ML estimates for known or invented materials (not first-principles results)

formula	space group	functional	ρ_0λ along the best axis [×10⁻¹⁶ Ω m²]
LaAl5Ge2Ir3	P-31m	ML-r2SCAN meta-GGA	15.6